Estimated by a model fitted to DFT

We ran ML-estimated DFT-HSE06 on the Na_Zr–Y_Hf complex in ordered Hf0.5Zr0.5O2 (Pc, #7) (atomically ordered alloy) and found that its association energy for n-type limit, EF = Ec (positive if bound) is -0.38 eV.

We ran ML-DFT-HSE06 on the C_Sn–V_Sn complex in rutile SnO2 (remark: shallow levels aren't counted) and found that its (0/-1) defect level above the top of the valence band is 1.86 eV.

When Nb on Al's site next to Re on Al's site in wurtzite AlN (P63mc) is calculated with ML-estimated DFT-HSE06, the association energy for Nb_Al′ + Re_Al′ → (Nb_Al–Re_Al)′′ (positive if bound) is 1.02 eV.

When the C_La–V_O complex in hexagonal La2O3 (P-3m1, #164) is calculated with ML-DFT-HSE06, the association energy for C_La^{••} + V_O^{••} → (C_La–V_O)^{••••} (positive if bound) is 0.42 eV.